Learned estimates of DFT results for real and hypothetical materials.

Within ML-r2SCAN, hexagonal Sn2AuHf6 in P-62m is found to have an estimated energy band gap of 0.00 eV.